Surrogate-model predictions

Calculations on Pm-3m Ti3AlN(100) on Pm-3m SrTl(111) with ML-predicted r²SCAN+rVV10 yield a work of separation of 1.65 J/m².
Calculations on Pm-3m VTc(110)/Cmcm YGe3(021) with ML-predicted r²SCAN+rVV10 yield a work of separation of 3.27 J/m².
Calculations on I4_1md NbP(001)/I4/mmm La2BiO2(103) with ML-predicted r²SCAN+rVV10 yield a work of separation of 2.35 J/m².
Calculations on Pn-3m Ag2O(110)/P4/nmm LaCuOS(102) with ML-predicted r²SCAN+rVV10 yield a work of separation of 1.5 J/m².
With ML-predicted r²SCAN+rVV10, we obtain for Cmcm YGe(001)/Fm-3m PbS(111) (remark: this method failed a lab check: work of separation) a work of separation of 1.43 J/m².
With ML-predicted r²SCAN+rVV10, we obtain for P4_2/mnm RuO2(101)/P6_3/mmc Sr(10-11) a work of separation of 2.9 J/m².
Calculations on P6_3/mmc Zn(10-10)/I4_1/amd Sn(100) with ML-predicted r²SCAN+rVV10 yield a work of separation of 0.97 J/m².
Calculations on I4/mcm V5Si3(101)/P6_3/mmc Ti2InN(0001) with ML-predicted r²SCAN+rVV10 yield a work of separation of 4.47 J/m².